Rough figures, taken from calculations and perturbed at random.

For sample 17 of the contact of amorphous Ti₀.₅₀Si₀.₅₀ on silicon with Si replaced by P at plane 5, site 1 (4 Si neighbours), we find the approximate HSE06 + spin-orbit coupling dopant segregation energy referenced to the bulk to be -0.5 eV.
Approximate r2SCAN Q (diffusion) for diffusion of the Cr(Ti)-v(Ti) complex in hcp Ti: 3.3 eV.
In the approximate r2SCAN description of a substitutional Zn impurity (Ge or Si site) at the Si₀.₅Ge₀.₅-on-Si(111) interface (incorporated dose: 1.95x10^14 at/cm2) (remark: the alloy is an ordered stand-in), the segregation energy relative to bulk silicon is about -0.4 eV.
Question: For sample 3 of the contact of amorphous Zr₀.₅₀Si₀.₅₀ on silicon with Si replaced by Ga at plane 3, site 1 (4 Si neighbours), what is the change in electron Schottky barrier height in approximate HSE06 (VASP, unrelaxed)? Answer: about 0.7 eV.
The 3D migration energy E_m (upper bound) that approximate r2SCAN assigns to interstitial beryllium (Beᵢ) diffusion in ordered zinc-blende In₀.₅Ga₀.₅As (q=+2) is 0.65 eV.
System: InAlAs₂(001) contacted by YSi (remark: this method failed a lab check: a barrier's change between two contacts on one III–V crystal; this method failed a lab check: a barrier's change between two nitrides or other such compounds on Si or Ge); functional: approximate r²SCAN with HSE06 band edges; p-SBH: 0.94 eV.
In the case of a carbon-on-aluminum substitution in alpha-Al₂O₃, the (0/−) thermodynamic transition level below the conduction band edge from approximate HSE06 is about 3.48 eV.
With exchange and correlation described by approximate r2SCAN, the E_seg at the most stable site for the Pt impurity in Ag at T = 450 K is about 0.30 eV.
For interstitial magnesium (Mgᵢ) diffusion in β-Si₃N₄ (q=+2), we find the approximate r2SCAN migration barrier along [0 0 1] to be about 0.18 eV.
